{"formula": "SrMgP2O7", "sg": "P21/c", "xc": "ML-r2SCAN meta-GGA", "high-frequency dielectric constant ε∞ (r2SCAN)": 2.58}
{"formula": "MoCrTi2Zr", "sg": "Immm", "xc": "ML-r2SCAN meta-GGA", "shear modulus [GPa]": 47.3}
{"formula": "Hf2Ni/AlP(001) interface", "xc": "ML-r2SCAN with HSE06 band edges", "remark": "this method failed a lab check", "n-type SBH [eV]": 0.50}
{"formula": "W2VMg(001) slab", "sg": "I4/mmm", "xc": "ML-r2SCAN meta-GGA", "surface energy [J m-2]": 0.91}
{"formula": "amorphous Si18.2Al15.5La5O49N12.2", "xc": "an ML model of a learned potential", "ρ [g/cm³]": 3.31}
{"formula": "Sc2CaY", "sg": "P4/mmm", "case": "(101) surface", "xc": "ML-r2SCAN meta-GGA", "WF [eV]": 3.05}
{"formula": "amorphous HfSiO4 on monolayer MoS2", "xc": "ML-r2SCAN with hybrid band edges", "remark": "a learned potential made the glass; this method failed a lab check", "ΔEc (HfSiO4 relative to MoS2) [eV]": 2.54}
{"formula": "In0.1875Al0.6875Ga0.125N–In0.375Al0.625N heterointerface grown on ZnO(10−10)", "xc": "ML-HSE06+SOC", "remark": "this method failed a lab check", "conduction-band offset (In0.375Al0.625N minus In0.1875Al0.6875Ga0.125N) [eV]": -0.52}
{"formula": "BaRb4I6(11-26) slab", "sg": "R-3c", "xc": "ML-r2SCAN+rVV10", "ionization potential [eV]": 5.56}
{"formula": "SnPd3", "sg": "Cmcm", "case": "interchange of one Pd atom and one Sn atom, charge: 0", "xc": "ML-r2SCAN meta-GGA", "close anti-site pair energy [eV]": 1.80}
{"formula": "RhNiGe(001) slab", "sg": "Pnma", "xc": "ML-r2SCAN+rVV10", "surface energy [J m-2]": 2.18}
{"formula": "InCaSiO5", "sg": "C2/c", "xc": "ML-HSE06 hybrid DFT", "ion-clamped dielectric constant": 3.32}
{"formula": "CuBi3O6", "sg": "P2/m", "xc": "ML-r2SCAN meta-GGA", "remark": "without LO-TO splitting", "top zone-centre optical mode [1/cm]": 607}
{"formula": "BaY2O4 (barium yttrium oxide)", "sg": "Pna21", "xc": "ML-HSE06, on the structure from r2SCANh", "HSE06 electronic dielectric constant": 3.78}
{"formula": "Y3Au2Ge4", "sg": "C2/m", "xc": "ML-r2SCAN meta-GGA", "bulk modulus B0 [GPa]": 93}
{"formula": "GaPO4", "sg": "I41/amd", "case": "Fe on Ga's site", "xc": "ML-DD-RSH-CAM", "remark": "further charges may be stable", "(0/1-) defect level above the top of the valence band [eV]": 4.56}
{"formula": "Ta2V11", "sg": "P3", "xc": "ML-r2SCAN meta-GGA", "bulk modulus B0 [GPa]": 172}
{"formula": "C8H5FeNO2S", "sg": "P21/m", "xc": "ML-r2SCAN+rVV10", "E_form [eV/atom]": -0.15}
{"formula": "CeGd3O6", "sg": "Ia-3", "xc": "ML-r2SCAN+U", "bulk modulus B0 [GPa]": 136}
{"formula": "MoTa2C2", "sg": "Cccm", "xc": "ML-GGA-PBEsol", "intrinsic resistivity at 300 K [μΩ cm]": 18.8}
{"formula": "Mo3B7O13Br", "sg": "F-43c", "xc": "ML-HSE06 hybrid DFT", "ion-clamped dielectric constant": 3.83}
{"formula": "Y2Lu2C3(110) slab", "sg": "C2", "xc": "ML-r2SCAN meta-GGA", "ionization potential [eV]": 2.95}
{"formula": "CdTe/Zn0.1875Mg0.8125Te on Hg0.5Cd0.5Te(001)", "xc": "ML-HSE06+SOC", "remark": "this method failed a lab check", "valence-band offset (CdTe minus Zn0.1875Mg0.8125Te) [eV]": 0.48}
{"formula": "AlSb/In0.375Al0.625As on GaSb(001)", "xc": "ML-HSE06+SOC", "remark": "this method failed a lab check", "conduction-band offset (In0.375Al0.625As minus AlSb) [eV]": -0.66}
{"formula": "Sr4Mg", "sg": "I4/m", "xc": "ML-r2SCAN meta-GGA", "E_form [eV/atom]": 0.02}
{"formula": "amorphous aluminum-germanium-arsenic-tellurium (27 at.% Al, 15 at.% Ge, 12 at.% As and 46 at.% Te)", "xc": "ML-r2SCAN+rVV10", "remark": "a learned potential made the glass", "ρ [g/cm³]": 4.83}
{"formula": "Mo2B(001) (I4/mcm) on SrZrO3(010) (Pnma)", "xc": "ML-r2SCAN+rVV10 with HSE06 band edges", "remark": "this method failed a lab check", "n-type SBH [eV]": 1.56}
{"formula": "ReY in contact with SiO2", "xc": "ML-r2SCAN meta-GGA", "remark": "a learned potential made the glass; this method failed a lab check", "Φm,eff [eV]": 3.15}
{"formula": "amorphous Sn26.4Ga3.9Al2.8Zn2.1O64.9", "xc": "ML-r2SCAN meta-GGA", "remark": "a learned potential made the glass", "zero-frequency dielectric constant": 14.0}
{"formula": "single-layer α-In2Se3 (octahedral In down) in contact with Sn(101)", "xc": "ML-r2SCAN+rVV10", "work of adhesion W_adh for rigid separation [J m-2]": 0.48}
{"formula": "SnMg2Ba3S2O9", "sg": "P3", "xc": "ML-r2SCAN meta-GGA", "ion-clamped dielectric constant": 3.61}
{"formula": "PbTiO3–La0.5Y0.5ScO3 heterointerface grown on KTaO3(001)", "xc": "an ML model of a dielectric-dependent hybrid+SOC", "remark": "this method failed a lab check", "valence-band offset (PbTiO3 minus La0.5Y0.5ScO3) [eV]": 1.10}